Crystal	Symmetry	Method	Static dielectric constant
monoclinic calcium copper molybdenum oxide Ca$_2$CuMoO$_6$	P2$_1$/c	ML-r²SCAN+U, with HSE06's ε∞	31.1
KLiSn2Te3	P63/mmc	ML-r²SCAN and r²SCAN+rVV10	54.6
GeSi7	Pbcm	ML-r²SCAN and r²SCAN+rVV10	12.1
MgCN2	Pnnm	ML-r²SCANh	7.3
orthorhombic Bi$_2$SiO$_5$ (bismuth metasilicate)	Cmcm	ML-r²SCAN	37.9
Cd4P2O	I4/mmm	ML-r²SCAN	48.5
GaZrSbO6	P42nm	ML-r²SCAN+U and HSE06	17.3
SiGeSe3O	Cmc21	ML-r²SCAN and r²SCAN+rVV10	7.2
monoclinic LuCu$_2$ScO$_2$Se$_2$	P2$_1$	ML-r²SCAN+U, with HSE06's ε∞	18.7
tetragonal Sr$_2$NiSi$_2$O$_7$	P$\bar{4}$2$_1$m	ML-r²SCAN+U, with HSE06's ε∞	8.2
triclinic KDySiS$_4$	P1	ML-r²SCAN and r²SCAN+rVV10	9.4
Na3Ca2TaN4	C2/c	ML-r²SCANh	9.9
triclinic CaLa$_9$Cr$_5$Ti$_5$O$_{30}$	P1	ML-PBEsol+U	29.5
monoclinic KLiPa$_2$H$_4$S$_2$O$_6$	P2$_1$	ML-r²SCAN	12.3
orthorhombic scandium gallium nitride ScGaN$_2$	Pmc2$_1$	ML-r²SCAN	12.5
monoclinic calcium scandium fluoride Ca$_2$ScF$_7$	P2$_1$/c	ML-r²SCAN	9.1
triclinic zirconium oxide Zr$_2$O$_5$	P1	ML-r²SCAN and r²SCAN+rVV10	19.4
triclinic In$_3$Mo$_4$O$_{16}$F	P$\bar{1}$	ML-r²SCAN	9.2
SePr2O6	P42/mnm, No. 136	ML-r²SCAN+U and HSE06	16.4
rhombohedral LuSeF	R$\bar{3}$m	ML-r²SCAN	13.0
monoclinic magnesium tin fluoride MgSn$_2$F$_6$	P2$_1$/c	ML-r²SCAN	6.6
monoclinic Ba$_2$NiW$_3$SeO$_{15}$	P2$_1$	ML-r²SCAN+U and HSE06	14.2
monoclinic CaNb$_2$O$_3$(PO$_4$)$_2$	C2/c	ML-r²SCAN	17.9
ZnSbCl7	C2/m	ML-r²SCAN and r²SCAN+rVV10	5.59
tetragonal platinum scandium tantalum oxide PtScTaO$_6$	P4$_2$nm	ML-r²SCAN	18.8
tetragonal ZnCuN$_4$O$_{12}$	P4$_2$/mmc	ML-r²SCANh	5.07
KRbVHO4	P-1	ML-r²SCAN	6.9
orthorhombic Co$_2$Ge$_3$O$_8$	Pmn2$_1$	ML-r²SCAN, with HSE06's ε∞	10.4
monoclinic GaSn$_3$Ge$_3$C$_3$N$_8$	C2/c	ML-r²SCAN	13.5
K2SrSnTe4	P21212	ML-r²SCAN and r²SCAN+rVV10	9.8
CoHf2O5	Cmc21	ML-r²SCAN+U, with HSE06's ε∞	13.9
hexagonal Eu$_4$SCl$_6$	P6$_3$mc	ML-r²SCAN+rVV10 and HSE06	8.4